monoclinic V$_2$HfSe$_6$ (space group #12); ML-r2SCAN+rVV10; ρλ along the most favorable axis: 36.3 ×10⁻¹⁶ Ω m²
rhombohedral Al$_9$Pd$_3$Y (space group #155); ML-DFT-r2SCAN; ρλ along the most favorable axis: 25.9 ×10⁻¹⁶ Ω m²
tetragonal Gd$_4$TiSn$_2$GeOs$_2$ (space group #99); ML-DFT-r2SCAN; ρλ along the most favorable axis: 26.7 ×10⁻¹⁶ Ω m²
orthorhombic HfNi$_2$Ge (space group #63); ML-DFT-r2SCAN; ρλ along the most favorable axis: 9.0 ×10⁻¹⁶ Ω m²
tetragonal Pt$_6$CaIr (space group #123); ML-DFT-r2SCAN; ρλ along the most favorable axis: 8.9 ×10⁻¹⁶ Ω m²
orthorhombic ReWVTi (space group #47); ML-DFT-r2SCAN; ρλ along the most favorable axis: 5.53 ×10⁻¹⁶ Ω m²
hexagonal Ac$_2$Y$_{28}$Si$_7$Bi$_7$C$_{17}$ (space group #187); ML-DFT-r2SCAN; ρλ along the most favorable axis: 32.6 ×10⁻¹⁶ Ω m²
orthorhombic Ni$_5$Y$_2$B$_4$ (space group #38); ML-DFT-r2SCAN; ρλ along the most favorable axis: 12.5 ×10⁻¹⁶ Ω m²
orthorhombic Au$_2$In$_3$Ca$_8$ (space group #65); ML-DFT-r2SCAN; ρλ along the most favorable axis: 22.3 ×10⁻¹⁶ Ω m²
Pt4Au5 (space group I4/mmm); ML-DFT-r2SCAN; ρλ along the most favorable axis: 8.3 ×10⁻¹⁶ Ω m²
Sr2Pd6AuSb (space group C2/m); ML-DFT-r2SCAN; ρλ along the most favorable axis: 21.3 ×10⁻¹⁶ Ω m²
Ga4Ge3Ir56Pt (space group Cm); ML-DFT-r2SCAN; ρλ along the most favorable axis: 8.8 ×10⁻¹⁶ Ω m²
orthorhombic Pt$_2$NbGe$_3$ (space group #26); ML-DFT-r2SCAN; ρλ along the most favorable axis: 16.9 ×10⁻¹⁶ Ω m²
hexagonal Mg$_5$Si$_4$Sc$_4$ (space group #176); ML-DFT-r2SCAN; ρλ along the most favorable axis: 22.4 ×10⁻¹⁶ Ω m²
monoclinic Al$_5$Fe$_2$ (space group #12); ML-DFT-r2SCAN; ρλ along the most favorable axis: 28.9 ×10⁻¹⁶ Ω m²
YScCr2B8 (space group Pmc21); ML-DFT-r2SCAN; ρλ along the most favorable axis: 180 ×10⁻¹⁶ Ω m²
tetragonal ordered LaRhGe$_{0.5}$Si$_{0.5}$ (space group #99); ML-DFT-r2SCAN; ρλ along the most favorable axis: 29.7 ×10⁻¹⁶ Ω m²
orthorhombic In$_3$CrMg$_2$ (space group #63); ML-DFT-r2SCAN; ρλ along the most favorable axis: 17.7 ×10⁻¹⁶ Ω m²
orthorhombic RhNi$_7$FeTi$_8$Sc$_7$ (space group #74); ML-DFT-r2SCAN; ρλ along the most favorable axis: 15.8 ×10⁻¹⁶ Ω m²
hexagonal CuZrMn$_{14}$ (space group #187); ML-DFT-r2SCAN; ρλ along the most favorable axis: 18.9 ×10⁻¹⁶ Ω m²
tetragonal Pt$_4$Al$_5$La$_9$ (space group #123); ML-DFT-r2SCAN; ρλ along the most favorable axis: 26.4 ×10⁻¹⁶ Ω m²
Ca2YRh4Sb3 (space group P-4m2); ML-DFT-r2SCAN; ρλ along the most favorable axis: 22.4 ×10⁻¹⁶ Ω m²
SrAuIn (space group P-6m2); ML-DFT-r2SCAN; ρλ along the most favorable axis: 12.4 ×10⁻¹⁶ Ω m²
orthorhombic NbErB$_4$ (space group #55); ML-DFT-r2SCAN; ρλ along the most favorable axis: 25.4 ×10⁻¹⁶ Ω m²
orthorhombic PtTaAs (space group #62); ML-DFT-r2SCAN; ρλ along the most favorable axis: 38.9 ×10⁻¹⁶ Ω m²
rhombohedral Rh$_3$NiTe$_6$ (space group #146); ML-DFT-r2SCAN; ρλ along the most favorable axis: 25.6 ×10⁻¹⁶ Ω m²
hexagonal Pd$_6$CaTe$_2$ (space group #189); ML-DFT-r2SCAN; ρλ along the most favorable axis: 15.1 ×10⁻¹⁶ Ω m²
tetragonal GaZn$_3$In$_{12}$ (space group #123); ML-DFT-r2SCAN; ρλ along the most favorable axis: 8.4 ×10⁻¹⁶ Ω m²
monoclinic Nb$_5$ScC$_5$ (space group #12); ML-DFT-r2SCAN; ρλ along the most favorable axis: 15.8 ×10⁻¹⁶ Ω m²
tetragonal Al$_2$Mn$_2$YC (space group #123); ML-DFT-r2SCAN; ρλ along the most favorable axis: 19.5 ×10⁻¹⁶ Ω m²
rhombohedral In$_7$Nb$_{10}$Ta$_8$MgBa$_6$ (space group #166); ML-DFT-r2SCAN; ρλ along the most favorable axis: 20.5 ×10⁻¹⁶ Ω m²
hexagonal Y$_3$Se$_2$Sb$_3$ (space group #194); ML-r2SCAN+rVV10; ρλ along the most favorable axis: 33.3 ×10⁻¹⁶ Ω m²